Properties predicted by machine learning for possibly hypothetical materials (not simulated directly)

[ML-r2SCAN+U+rVV10] Cu1 F11 Mn4 Zn1 in P3121: average electron effective mass = 3.0 m_0
[ML-r²SCAN] Ag1 Cr1 Pb1 Se3 in P4/ncc: bulk modulus B0 = 41.9 GPa
[ML-r2SCAN+rVV10 with HSE06 band edges] Ca4As2O(001) deposited on ZnO(11-20): valence band lineup (Ca4As2O measured from ZnO) = 2.24 eV
[ML-r2SCAN+rVV10] Cr1 P4 Zn3 in P21/c: predicted band gap = 0.00 eV
[ML-r2SCAN+rVV10] bilayer MgBi2Se4 (remark: this method failed a lab check): energy per unit area required to separate the layers = 0.285 J/m²
[ML-HSE06+SOC] In0.3125Al0.6875As0.375Sb0.625/In0.375Al0.625As0.75Sb0.25 heterostructure, strained to GaAs (001) (remark: this method failed a lab check): valence band lineup (In0.3125Al0.6875As0.375Sb0.625 measured from In0.375Al0.625As0.75Sb0.25) = 0.40 eV
[ML-r2SCAN+U] double perovskite Ca2CoTeO6, (0 1 0) surface, from the bulk band edges: ionization potential (IP) = 6.56 eV
[ML-DD-RSH-CAM] Ga6 O14 Sr5 in P21/c, Tm atom occupying a Sr lattice site (remark: further charges may be stable; 4f levels left out): charge-state transition level (0/+) referenced to the VBM = 6.30 eV
[ML-r2SCAN+rVV10] amorphous Ga59Sc41 oxide (remark: a learned potential made the glass): tensile modulus = 121 GPa
[ML-RPBE] Au1 Cu1 In1 Zr1 in F-43m, (2 1 1) surface: adsorption energy of atomic hydrogen at the GGA-RPBE level = -0.34 eV
[ML-HSE06 on a learned potential's paths] Ge1 La3 Li1 S7 in P63, La diffusing interstitially, ion charge: 2, path: the easiest: migration barrier = 1.35 eV
[ML-r²SCAN] Ge2 S3 Te1 Y6 in C2/m: predicted band gap = 0.00 eV
[ML-r2SCAN+rVV10 with HSE06 band edges] Pd(111) on ZrO2-ended BaZrO3(001) (cubic perovskite structure): electron injection barrier = 2.37 eV
[ML-r²SCAN] C12 Hf19 Te5 in P3m1, (11-20) surface: r²SCAN adsorption energy of O = -3.09 eV
[ML-HSE06+SOC] AlxGa1−xAs (x = 0.5625)/CdxMg1−xTe (x = 0.4375) heterostructure, strained to Cd0.4375Mg0.5625Te (001) (remark: this method failed a lab check): conduction band lineup (Cd0.4375Mg0.5625Te measured from Al0.5625Ga0.4375As) = 0.94 eV
[ML-r2SCAN+rVV10] amorphous P79B21 oxynitride with 75% N (remark: a learned potential made the glass): mass density = 2.89 g/cm^3
[an ML model of a dielectric-dependent hybrid+SOC] SrSnO3/KNbxSb1−xO3 (x = 0.75) heterostructure, strained to NaNbO3 (001) (remark: this method failed a lab check): conduction band lineup (KNb0.75Sb0.25O3 measured from SrSnO3) = -1.14 eV
[ML-r2SCAN+rVV10] Ag1 Be1 S4 Sr1 Y1 in P21/m (remark: without LO-TO splitting): top zone-centre optical mode = 524 1/cm
[ML-r2SCAN+rVV10] Hg1 Te5 Zn4 in Fd-3: average electron effective mass = 0.095 m_0
[ML-r2SCAN+rVV10] Ag2 Al1 Sc1 Se4 in Pmn21: shear elastic modulus = 9.4 GPa
[ML-r²SCAN] Ge2 La1 V2 in I4/mmm: shear elastic modulus = 56 GPa
[ML-r²SCAN] C2 Cr3 in P21/m: bulk modulus B0 = 216 GPa
[ML-r²SCAN] Al8 Ni1 Zr2 in P4/mmm: formation energy per atom = -0.50 eV per atom
[ML-r2SCAN+rVV10] K2PbCl6 in P21/c: effective mass (holes) = 5.4 m_0